Surrogate-model predictions

[surrogate HSE06] monoclinic Ga2O3, substitutional Ca on the Ga sublattice next to Na replacing a Ga atom (remark: shallow levels aren't counted): -2/-3 ionization level above the VBM = 2.09 eV